Properties predicted by machine learning (not calculations).

| Formula | Symmetry | Functional | Interband imaginary permittivity ε″ at 0.5 eV |
|---|---|---|---|
| YAgSn | No. 186 | ML-r2SCAN | 3.6 |